Formula  Symmetry  Theory  Bulk modulus [GPa]
Zr2PdPt6Au  C2/m  ML-r2SCAN  216
Zr2TaRu5Si2  P4/mbm  ML-r2SCAN  242
Mg12Hg4Se12S3O  P-42m  ML-r2SCAN  53
HfI2  Cmmm  ML-r2SCAN  18.1
BiNbO4  C2/c  ML-r2SCAN+rVV10  119
Mn12Co6Ni2AgSeO39  I41/a  ML-r2SCAN+U  205
Bi2Ga4O9  Pbam  ML-r2SCAN  103
Be4Sn4As7P  P-4m2  ML-r2SCAN  70
Ca9As2Se6  P-31m  ML-r2SCAN+rVV10  46.5
Ca2BeTe3As  P3m1  ML-r2SCAN  36.1
Ti3Ga4Fe9B6  Aea2  ML-r2SCAN  176
LaYGa2CuGe  Pm  ML-r2SCAN  83
Co2P  P-62m  ML-r2SCAN+rVV10  239
Ba4ScTe5  I4/m  ML-r2SCAN+rVV10  36.6
BaCd3Sn3As9  P3m1  ML-r2SCAN+rVV10  47.1
Co12BP11  P-3  ML-r2SCAN  215